Q: What does ML-r2SCAN with hybrid band edges give for InGaP₂ with an a-Si₀.₉Ga₀.₁O₁.₉₅ overlayer (remark: a learned potential made the glass; this method failed a lab check)?
A: The barrier height for electrons going from the semiconductor to the insulator is 3.36 eV.

Q: What does ML-DFT (r2SCAN) give for Mn₂Rh₃Si (213̄1) (space group R3̄m, No. 166)?
A: The vacuum work function is 4.35 eV.

Task: estimate the ML-r2SCAN+rVV10 result for ZrS₂Cl₂ (space group C2/m, No. 12).
Answer: CBM effective mass 2.26 m_0

Task: estimate the ML-DFT (r2SCAN) result for ZnBiO2Cl (space group Cmcm).
Answer: hole effective mass 1.77 m_0

Q: What does ML-DFT (r2SCAN) give for Mg and Pt on each other's sites in MgPt5Y (space group P4/mmm) (charge: 0)?
A: The total energy change on exchanging the positions of two nearby atoms is 1.21 eV.

Q: What does ML-r2SCAN+D3 give for amorphous germanium-antimony-sulfur (30 at.% Ge, 17 at.% Sb and 53 at.% S) (remark: a learned potential made the glass)?
A: The estimated Eg (without band tails) is 1.67 eV.

Q: What does ML-HSE06 + spin-orbit coupling give for InAs0.4375P0.5625/In0.625Al0.3125Ga0.0625As on InP(001) (remark: this method failed a lab check)?
A: The barrier height for holes going from the first layer to the second layer is -0.04 eV.

Q: What does ML-r2SCAN+rVV10 give for GeSi₂As₃ (space group C2/m, No. 12)?
A: The estimated band gap is 0.95 eV.